Machine-learning estimates (not simulated directly).

Formula & Space group & Case & Method & Result \\
\hline
H2 K1 O4 V1 & P21 & - & ML-DFT-r2SCAN & mean lattice thermal conductivity with one isotope of each element at 300 K by the Boltzmann equation in r2SCAN 1.05 W/(m K) \\
Se1 Si1 & Cmc21 & at a temperature of 300 K & ML-r²SCAN+rVV10 & isotopically pure lattice thermal conductivity 11.2 W/(m K) \\
Ba1 Se1 & Pnma & at a temperature of 300 K & ML-r²SCAN+rVV10 & isotopically pure lattice thermal conductivity 2.78 W/(m K) \\
Ba2MgZn3Se6 & Pc & - & ML-DFT-r2SCAN & mean lattice thermal conductivity with one isotope of each element at 300 K by the Boltzmann equation in r2SCAN 0.77 W/(m K) \\
Co1 Fe1 O4 Rh1 & P2 & at a temperature of 300 K & ML-r²SCAN+U+rVV10 & isotopically pure lattice thermal conductivity 18.6 W/(m K) \\
SrMoBiO6 & P-31c & at 300 K & ML-r²SCAN+U & isotopically pure lattice thermal conductivity 1.81 W/(m K) \\
Ca1 Se4 Tl2 U1 & P-3 & temperature: 300 & ML-r²SCAN+rVV10 & mean lattice thermal conductivity with one isotope of each element at 300 K by the Boltzmann equation in r2SCAN 0.79 W/(m K) \\
FrCrTe2 & I4122 & at 300 K & ML-r²SCAN+rVV10 & isotopically pure lattice thermal conductivity 1.25 W/(m K) \\
Zn2Sn3GeN6 & P-1 & temperature: 300 & ML-DFT-r2SCAN & mean lattice thermal conductivity with one isotope of each element at 300 K by the Boltzmann equation in r2SCAN 7.1 W/(m K) \\
Al1 Ga5 S10 Sr1 & I-4m2 & temperature: 300 & ML-r²SCAN+rVV10 & mean lattice thermal conductivity with one isotope of each element at 300 K by the Boltzmann equation in r2SCAN 1.64 W/(m K) \\
As4 La2 Mg2 Sr1 & C2/m & at a temperature of 300 K & ML-r²SCAN+rVV10 & isotopically pure lattice thermal conductivity 3.20 W/(m K) \\
La28Sc3FeO48 & Fdd2 & at 300 K & ML-DFT-r2SCAN & isotopically pure lattice thermal conductivity 3.4 W/(m K) \\
Mo1 O7 W2 & P1 & at a temperature of 300 K & ML-DFT-r2SCAN & isotopically pure lattice thermal conductivity 18.7 W/(m K) \\
Cs1 In1 O8 W2 & P-3m1 & at a temperature of 300 K & ML-DFT-r2SCAN & isotopically pure lattice thermal conductivity 1.36 W/(m K) \\
Mg1 Mn1 S2 & P42/mnm & at a temperature of 300 K & ML-r²SCAN+rVV10 & isotopically pure lattice thermal conductivity 11.8 W/(m K) \\
In1 Sb1 Te1 Zn1 & R3m & - & ML-r²SCAN+rVV10 & mean lattice thermal conductivity with one isotope of each element at 300 K by the Boltzmann equation in r2SCAN 7.8 W/(m K) \\